* Bi₂Se₂O [R3m], oxygen vacancy, defect formation energy minimized over growth conditions: ML-r2SCAN+rVV10 with HSE06 band edges (remark: further charges may be stable) formation energy ΔE_f with the Fermi level at the center of the bandgap 0.1 eV
* amorphous Co₀.₈₅Zr₀.₁₁Hf₀.₀₄: ML-DFT (r2SCAN) (remark: a learned potential made the glass) gravimetric density 9.0 g cm⁻³
* Ni₂Y₂O₅ [P2/c], substitutional fluorine on the oxygen site, defect formation energy minimized over growth conditions: ML-r2SCAN with HSE06 band edges (remark: further charges may be stable) formation energy ΔE_f with the Fermi level at the center of the bandgap 0.8 eV
* amorphous Pb₀.₄₃Ti₀.₂₉Hf₀.₂₈O₁.₅₇: ML-r2SCAN+rVV10 (remark: a learned potential made the glass) gravimetric density 7.6 g cm⁻³
* amorphous Fe₀.₇₇B₀.₁₉Si₀.₀₄: ML-DFT (r2SCAN) (remark: a learned potential made the glass) gravimetric density 7.2 g cm⁻³
* Al₀.₉₃₇₅Ga₀.₀₆₂₅As₀.₁₂₅Sb₀.₈₇₅–Al₀.₄₃₇₅In₀.₅₆₂₅P heterointerface, (001) orientation, at the in-plane lattice constant of InAs: ML-HSE06 + spin-orbit coupling (remark: this method failed a lab check) VBO (first layer relative to the second layer) 0.5 eV
* Ir(001)/Li₃PO₄(110): ML-r2SCAN+rVV10 (remark: this method failed a lab check) interfacial work of separation 0.8 J/m^2
* BiCu₇Sc₆O₁₄ [R3̄], neutral bismuth vacancy, Bi-rich conditions: ML-DFT (r2SCAN) defect formation enthalpy ΔH_f 2.5 eV
* Ga₂AsSb(001)/LaIr₅ interface: ML-DFT (r2SCAN) interface energy per unit area -0.6 J/m^2
* P6/mmm SrPd5(0001) on Cmcm Sr3Sn2O7(100): ML-r2SCAN+rVV10 (remark: this method failed a lab check) interfacial work of separation 1.2 J/m^2
* YbPdBi [F-43m], (311) surface: ML-BEEF-vdW, on RPBE's structures energy of adsorption E_ad of oxygen at the BEEF-vdW level -0.7 eV
* CsBa₂Zn₂F₉ [R3m]: ML-DFT (r2SCAN) ΔE_f -3.4 eV/atom
* Sc₅Zr₃ [Pmm2]: ML-DFT (r2SCAN) estimated energy gap 0.0 eV
* Si(110)/TaPd₃ interface: ML-r2SCAN with HSE06 band edges (remark: this method failed a lab check) E_c − E_F at the interface 0.6 eV
* GaAs–In₀.₂₅Al₀.₄₃₇₅Ga₀.₃₁₂₅As₀.₈₇₅P₀.₁₂₅ heterointerface, (001) orientation, at the in-plane lattice constant of AlAs₀.₆₂₅P₀.₃₇₅: ML-HSE06 + spin-orbit coupling (remark: this method failed a lab check) VBO (first layer relative to the second layer) 0.2 eV
* crystalline MoSc gate electrode on a-HfO₂, with 4.5 O/nm² at the interface: ML-DFT (r2SCAN) (remark: a learned potential made the glass) unrelaxed work of adhesion 3.8 J/m^2
* CsCaPSe₄ [Pna2₁]: ML-r2SCAN+rVV10 m_h* 1.7 mₑ
* amorphous Mg68Zr32 oxynitride with 5% N: ML-r2SCAN+rVV10 (remark: a learned potential made the glass) gravimetric density 4.0 g cm⁻³
* Po(WO₄)₂ [Pnma]: ML-DFT (r2SCAN) electron effective mass 1.2 mₑ
* CdHf2O5 [Cmcm]: ML-hybrid DFT (HSE06) (remark: without LO-TO splitting) highest Γ-point phonon frequency 764 cm^-1
* β-In₀.₅Al₁.₅O₃–β-AlGa₀.₇₅In₀.₂₅O₃ heterointerface, (001) orientation, at the in-plane lattice constant of β-Ga₂O₃: an ML model of a dielectric-dependent hybrid + spin-orbit coupling (remark: this method failed a lab check) VBO (first layer relative to the second layer) -0.1 eV
* PbSn₀.₇₅Zr₀.₂₅O₃–YInO₃ heterointerface, (001) orientation, at the in-plane lattice constant of KNb₀.₅Sb₀.₅O₃: an ML model of a dielectric-dependent hybrid + spin-orbit coupling (remark: this method failed a lab check) CBO (second layer relative to the first layer) 1.1 eV
* Sr₆Mg₁₄Ti₆Ge₁₁ [I4/mcm]: ML-DFT (PBEsol) ΔE_f -0.4 eV/atom
* amorphous Hf₀.₇₉Sc₀.₂₁O₁.₉: ML-DFT (r2SCAN) (remark: a learned potential made the glass) low-frequency dielectric constant 20